Surrogate-model predictions

Task: estimate the ML-r²SCAN+rVV10 result for La(001) on N-ended TaN(11−21) (ε-TaN structure) (remark: this method has passed no lab check, and failed one on pairs that react).
Answer: W<sub>sep</sub> 3.14 J/m2

Task: estimate the ML-r²SCAN+rVV10 result for Im-3m Ta(100) on Pmmn RuB2(001).
Answer: W<sub>sep</sub> 4.41 J/m2

Task: estimate the ML-r²SCAN+rVV10 result for MoN (10-10) [P6<sub>3</sub>mc] grown on SrBi<sub>2</sub>Ta<sub>2</sub>O<sub>9</sub> (100) [Cmc2<sub>1</sub>] (remark: this method failed a lab check: work of separation).
Answer: W<sub>sep</sub> 1.56 J/m2

Q: What does ML-r²SCAN+rVV10 give for Ag (100) [Fm-3m] grown on PdSi (011) [Pnma]?
A: The W<sub>sep</sub> is 2.14 J/m2.

Task: estimate the ML-r²SCAN+rVV10 result for WN (10-12) [P-6m2] grown on HfB<sub>2</sub> (10-11) [P6/mmm].
Answer: W<sub>sep</sub> 4.41 J/m2

Q: What does ML-r²SCAN+rVV10 give for Zr<sub>2</sub>Si (211) [I4/mcm] grown on Sb<sub>2</sub>Te<sub>2</sub>Se (0001) [R-3m] (remark: this method failed a lab check: work of separation)?
A: The W<sub>sep</sub> is 1.46 J/m2.

Q: What does ML-r²SCAN+rVV10 give for CuPd(110) on RuB2(110) (ruthenium diboride structure) (remark: this method has passed no lab check, and failed one on pairs that react)?
A: The W<sub>sep</sub> is 3.68 J/m2.

Task: estimate the ML-r²SCAN+rVV10 result for Hf (0001) [P6<sub>3</sub>/mmc] grown on Cr<sub>3</sub>C<sub>2</sub> (101) [Pnma].
Answer: W<sub>sep</sub> 5 J/m2

Q: What does ML-r²SCAN+rVV10 give for I-42d AgAlTe2(101) on F-43m AlSb(110)?
A: The W<sub>sep</sub> is 0.64 J/m2.

Q: What does ML-r²SCAN+rVV10 give for InTe (100) [Fm-3m] grown on Ga (100) [Cmce]?
A: The W<sub>sep</sub> is 0.8 J/m2.

Task: estimate the ML-r²SCAN+rVV10 result for Fm-3m YP(100) on R-3m MoB2(10-14).
Answer: W<sub>sep</sub> 1.76 J/m2

Task: estimate the ML-r²SCAN+rVV10 result for MoO<sub>2</sub> (100) [P4<sub>2</sub>/mnm] grown on IrGe (001) [Pnma].
Answer: W<sub>sep</sub> 1.14 J/m2

Task: estimate the ML-r²SCAN+rVV10 result for Pnnm CuSe2(101) on P63/mmc Os(10-10).
Answer: W<sub>sep</sub> 3.06 J/m2

Task: estimate the ML-r²SCAN+rVV10 result for CuS<sub>2</sub> (100) [Pa-3] grown on NbFeSb (110) [F-43m] (remark: this method failed a lab check: work of separation).
Answer: W<sub>sep</sub> 2.16 J/m2

Task: estimate the ML-r²SCAN+rVV10 result for AlSb (111)B [F-43m] grown on MgI<sub>2</sub> (01-11) [P-3m1].
Answer: W<sub>sep</sub> 0.33 J/m2

Task: estimate the ML-r²SCAN+rVV10 result for La (001) on a CaO (110) substrate (remark: this method failed a lab check: a work of adhesion's change between two substrates).
Answer: W<sub>sep</sub> 1.56 J/m2